Formula, Symmetry, Functional, Result
amorphous Ge22Sb10Se68, -, an ML model of a learned potential, density 4.25 g/cm^3
Na7LiZr4Ge4O20, "Cmc2_1, orthorhombic", ML-r2SCAN+rVV10, formation energy per atom -2.61 eV atom⁻¹
(01-12) NdAl2Ge2 surface, "P-3m1, trigonal", ML-r²SCAN, E_vac − EF 4.08 eV
Ca15Mg5Ga6Ge4, "P4/mmm, tetragonal", ML-r²SCAN, incompressibility 38.9 GPa